# A fitted model's guesses (not calculations)

Calculations on amorphous P84Hf16 oxide with ML-DFT-r2SCAN (remark: a learned potential made the glass) yield a static dielectric constant of 5.82. With ML-DFT-r2SCAN, we obtain for amorphous Hf56Sr44 oxide (remark: a learned potential made the glass) a static dielectric constant of 15.3. Calculations on amorphous Te0.72Al0.2Si0.08O1.9 with ML-DFT-r2SCAN (remark: a learned potential made the glass) yield a static dielectric constant of 15.3. Calculations on amorphous Al0.8Zr0.16Nb0.04O1.62 with ML-DFT-r2SCAN (remark: a learned potential made the glass) yield a static dielectric constant of 11.4.